Properties predicted by machine learning for real and hypothetical materials (not simulated directly)

When RaCaO2 in R-3m is calculated with ML-r²SCAN, the electronic permittivity is 3.98.
We ran ML-HSE06, on the structure from r²SCAN+U on Mg4NiMn3O8 in C2/m and found that its electronic permittivity is 3.78.
We ran ML-r²SCAN+U and HSE06 on BaAs(PO4)2 in C2/m and found that its electronic permittivity is 2.98.
We ran ML-r²SCAN on BeCd2O3 in R-3m and found that its electronic permittivity is 4.68.
When ZrSc4Ti3V4O16 in P2_1 is calculated with ML-HSE06, on the structure from r²SCAN+U, the electronic permittivity is 5.36.
We ran ML-r²SCAN on CoAlO3 in Pm-3m and found that its electronic permittivity by r2SCAN is 6.24.
We ran ML-r²SCAN on Sr2ScAlS5 in Cmc2_1 and found that its electronic permittivity is 5.11.
We ran ML-r²SCAN on Cu2Mg10Zn13Te24 in Pm and found that its electronic permittivity by r2SCAN is 6.63.